Surrogate-model predictions

With estimated HSE, we obtain for an O self-interstitial neighboring a Zn atom occupying a Sc lattice site in cubic scandia an E_bind (Zn(Sc) (q = +1) + O(i) (q = +1) → (Zn(Sc)-O(i)) (q = +2), positive means attraction) of 0.86 eV.